Within an ML model of a dielectric-dependent hybrid + spin-orbit coupling, β-AlIn0.5Ga0.5O3/β-In0.25Ga1.75O3 on β-Ga2O3(−201) (remark: this method failed a lab check) is found to have a ΔE_v (β-AlIn₀.₅Ga₀.₅O₃ relative to β-In₀.₂₅Ga₁.₇₅O₃) of 0.1 eV. Within an ML model of a dielectric-dependent hybrid + spin-orbit coupling, the KSb₀.₇₅Nb₀.₂₅O₃/PbTiO₃ heterojunction on Na₀.₅Ag₀.₅TaO₃(001) (remark: this method failed a lab check) is found to have a ΔE_v (KNb₀.₂₅Sb₀.₇₅O₃ relative to PbTiO₃) of -1.8 eV.